Approximate values from a learned model for known or invented materials (not simulated directly)

When Ti3C2Cl2/1L SnO is calculated with ML-r2SCAN+rVV10, the unrelaxed work of separation is 0.19 J/m².
We ran ML-HSE06 on the monoclinic SbInO4 (010) surface in P2/c (from the bulk band edges) and found that its ionization energy is 8.57 eV.
We ran ML-r2SCAN+rVV10 on SrCaSn2S4 in P2/m (remark: without LO-TO splitting) and found that its highest zone-center phonon frequency is 258 cm-1.
When hexagonal Lu2Ge in P-62m is calculated with ML-r2SCAN, quasi-harmonic to first order, the mean linear thermal expansion at 300 K by r2SCAN is 11.6 10⁻⁶/K.
We ran ML-r²SCAN on the Co–Y antisite pair in hexagonal Co3Y in P6_3/mmc (charge: 0) and found that its energy to exchange two nearby atoms is 2.82 eV.
We ran ML-RPBE on the hexagonal LuFe4B (10-11) surface in P6/mmm and found that its adsorption energy of S by RPBE is -2.66 eV.
When the rhombohedral Ag6TcF12 (11-20) surface in R-3 is calculated with ML-r²SCAN, the work function is 6.27 eV.
When a film of tetragonal Ta2Si(211) on hexagonal Li3P(0001) is calculated with ML-r2SCAN+rVV10 (remark: this method failed a lab check), the work of separation is 1.40 J/m².
When a dilute Ta impurity in cubic Mn in I-43m is calculated with ML-r²SCAN, the heat of solution from its element is -0.21 eV.
We ran ML-r2SCAN+rVV10 on PdBi2/1L PtSe2 and found that its unrelaxed work of separation is 0.43 J/m².
When the TiAl(101)/SrO-terminated SrTiO3(001) interface is calculated with ML-r2SCAN+rVV10 with HSE06 band edges, the electron barrier is 0.04 eV.
When monoclinic AlTaO4 in Pm is calculated with ML-HSE06, the predicted band gap is 4.62 eV.
We ran ML-r2SCAN+rVV10 on a film of hexagonal Hf2S(0001) on 1T-PdTe2(0001) (remark: this method failed a lab check) and found that its work of separation is 2.95 J/m².
When Co(10-10)/1L MoSi2N4 is calculated with ML-r2SCAN+rVV10 with HSE06 band edges (remark: this method failed a lab check), the electron barrier is 0.05 eV.
When a-Al0.55Si0.42B0.03O1.42N0.194 is calculated with ML-r2SCAN+rVV10 (remark: a learned potential made the glass), the density is 2.78 g/cm³.
We ran ML-r2SCAN+rVV10 with HSE06 band edges on ZrN(100)/1L TiS3 (remark: this method failed a lab check) and found that its electron barrier is 0.11 eV.
We ran ML-r2SCAN+rVV10 on NbTeS4 in C2/m and found that its formation energy is -0.53 eV/atom.
When a PbZr0.75Sn0.25O3/SrGeO3 heterostructure grown on KTaO3(001) is calculated with an ML model of a dielectric-dependent hybrid with spin–orbit coupling (remark: this method failed a lab check), the electron barrier from the first layer into the second is -1.73 eV.
When rhombohedral AcTiAl2CuPd in R3m is calculated with ML-r2SCAN+rVV10, the shear modulus is 44.9 GPa.
We ran ML-r²SCAN on the monoclinic K2Ba4La3U3O18 (001) surface in P2/m and found that its ionization energy is 2.71 eV.
When a-AlO0.947N0.368 is calculated with an ML model of a learned potential, the density is 2.98 g/cm³.
We ran ML-r2SCAN+rVV10 on bilayer Al2Ge2O5(OH)4 (space group 1) (remark: this method failed a lab check) and found that its work of separation is 0.402 J/m².
We ran ML-r2SCAN+rVV10 on amorphous W13Ga87 alloy (remark: a learned potential made the glass) and found that its density is 7.65 g/cm³.
We ran an ML model of a dielectric-dependent hybrid with spin–orbit coupling on a NaSbO3/SrHfO3 heterostructure grown on BaZr0.75Ti0.25O3(001) (remark: this method failed a lab check) and found that its electron barrier from the first layer into the second is 3.84 eV.
When the monoclinic W6Ru6OsAl (331) surface in C2/m is calculated with ML-r²SCAN, the work function is 4.77 eV.
When Ni on Si's site in SiGeN2 in R3m (in the growth that favours it most) is calculated with ML-r2SCAN+rVV10 with HSE06 band edges (remark: further charges may be stable), the formation energy with Fermi level in mid gap is 2.60 eV.
When magnesium replacing scandium (Mg_Sc) in trigonal Sc2CF2 in P-3m1 is calculated with ML-r2SCAN+rVV10 with HSE06 band edges (remark: further charges may be stable), the transition level above valence band (0/-1) is 0.41 eV.
We ran ML-r2SCAN+rVV10 on a film of hexagonal Ru(0001) on tetragonal CuGaSe2(101) (remark: this method failed a lab check) and found that its work of separation is 2.02 J/m².
When the RhAs/GaN(10-10) contact is calculated with ML-r2SCAN with HSE06 band edges (remark: this method failed a lab check), the electron barrier is 1.19 eV.
When amorphous Sr41Si41Y18 oxynitride with 33% N is calculated with ML-HSE06 (remark: a learned potential made the glass), the predicted gap with tail states is 3.62 eV.
We ran ML-r²SCAN on tetragonal Ba2ZnGe2Te7 in P-42_1m and found that its mean lattice thermal conductivity with one isotope of each element at 300 K by the Boltzmann equation in r2SCAN is 0.68 W/(m K).
When the Tl(0001)/ZrN(001) interface is calculated with ML-r2SCAN+rVV10 (remark: this method failed a lab check), the work of separation is 1.17 J/m².